orthorhombic La₂ZrO₅ [Pnma, No. 62] was studied in ML-r²SCANh, where its high-frequency dielectric constant equals 4.14.
Within ML-HSE06, cubic yttrium pyrogermanate [Fd3̄m, No. 227] is found to have a high-frequency dielectric constant of 3.86.
a film of Na(110) on LiGaO₂(010) was studied in ML-r²SCAN+rVV10 with HSE06 band edges, where its Schottky barrier Φn equals 0.81 eV.
monoclinic InV₃O₈ [Cm, No. 8] was studied in ML-r²SCAN+U, where its electron effective mass equals 4.5 m_e.